Properties predicted by machine learning for real and hypothetical materials:

[ML-r2SCAN+rVV10] melt-quenched amorphous Si–B–O–N (32.9 at.% Si, 8.2 at.% B, 20 at.% O and 38.8 at.% N) (remark: a learned potential made the glass): energy of formation from the elements = -1.56 eV per atom
[ML-r2SCAN meta-GGA] a-CoZrTaCu (atomic ratio Co:Zr:Ta:Cu = 44:35:14:7) (remark: a learned potential made the glass): energy of formation from the elements = -0.03 eV per atom
[ML-r2SCAN meta-GGA] melt-quenched amorphous WMoBN (atomic ratio W:Mo:B:N = 38:12:39:11) (remark: a learned potential made the glass): energy of formation from the elements = -0.04 eV per atom
[ML-r2SCAN+rVV10] melt-quenched amorphous Si–Sr–Ba–O–N (21.9 at.% Si, 16 at.% Sr, 7.8 at.% Ba, 28.3 at.% O and 26.1 at.% N) (remark: a learned potential made the glass): energy of formation from the elements = -2.21 eV per atom
[ML-r2SCAN+rVV10] amorphous P25Ta8Nb67 (remark: a learned potential made the glass): energy of formation from the elements = -0.45 eV per atom
[ML-r2SCAN meta-GGA] a-CuZrTaPd (atomic ratio Cu:Zr:Ta:Pd = 36:24:23:17) (remark: a learned potential made the glass): energy of formation from the elements = -0.07 eV per atom
[ML-r2SCAN+rVV10] melt-quenched amorphous AsSbSe (atomic ratio As:Sb:Se = 17:5:78) (remark: a learned potential made the glass): energy of formation from the elements = 0.02 eV per atom
[ML-r2SCAN+rVV10] melt-quenched amorphous Si–Al–Y–O–N (21.4 at.% Si, 12.7 at.% Al, 2.2 at.% Y, 60.5 at.% O and 3.2 at.% N) (remark: a learned potential made the glass): energy of formation from the elements = -2.97 eV per atom